Neural-network predictions for possibly hypothetical materials (not first-principles results):

We ran ML-DFT-r2SCAN on Sn2MgAl3 (space group P-42_1m, tetragonal) and found that its width of hyperbolic range is 0.000 eV.